monoclinic Ca2ScIrO6 in C2/m by ML-r2SCAN => predicted band gap 0.00 eV
monoclinic RuPSe3 in C2/m by ML-r²SCAN+rVV10 => formation energy per atom -0.27 eV/atom